orthorhombic Pd6Sn2Ge (space group Pnma, #62) by ML-r²SCAN -> highest plasma frequency 4.38 eV
orthorhombic Nb9V3Cr8Mo16 (space group Immm, #71) by ML-r²SCAN -> highest plasma frequency 5.56 eV
hexagonal RhIrZn4Sb2 (space group P-6m2, #187) by ML-r²SCAN -> highest plasma frequency 5.41 eV
orthorhombic Mg4Ag5 (space group Immm, #71) by ML-r²SCAN -> highest plasma frequency 7.84 eV